Estimated by a model fitted to DFT

{"formula": "cubic Y2O3", "case": "Ca_Y substitutional defect adjacent to an extra Ni atom between lattice sites", "xc": "ML-estimated HSE06", "remark": "shallow levels aren't counted", "transition level above valence band (0/-1) [eV]": 3.5}
{"formula": "bulk 2H-WS2", "case": "Re_int in charge state -1", "xc": "surrogate r2SCAN", "migration barrier [eV]": 1.45}
{"formula": "zinc-blende InP", "case": "P on In's site next to Ta on In's site", "xc": "estimated HSE06", "complex binding energy, P_In(0) + Ta_In(0) → P_In–Ta_In(0) [eV]": 0.52}
{"formula": "wurtzite AlN", "sg": "P63mc", "case": "Y_Al-Na_i pair", "xc": "estimated HSE06", "binding energy with pair and constituents neutral [eV]": 0.35}
{"formula": "monoclinic Ga2O3", "case": "nearest-neighbour configuration of a single N interstitial and substitutional Ag on the Ga site", "xc": "ML-predicted HSE06", "reaction energy gain for Ag_Ga(-2) + N_i(-1) → Ag_Ga–N_i(-3) [eV]": -0.5}
{"formula": "diamond", "case": "Zn substituting for C immediately neighbouring a vacancy on the C sublattice", "xc": "surrogate HSE06", "remark": "shallow levels aren't counted", "-2/-3 thermodynamic level below the CBM [eV]": 0.89}
{"formula": "α-quartz SiO2", "case": "As_Si-Na_i complex", "xc": "surrogate HSE06", "complex binding energy with E_F at the valence band's top [eV]": -1.27}
{"formula": "polar orthorhombic HfO2", "case": "Li_i defect paired with Sn substituting for Hf at nearest-neighbour distance", "xc": "surrogate HSE06", "equilibrium binding energy at the host's own trapped hole's level [eV]": 0.18}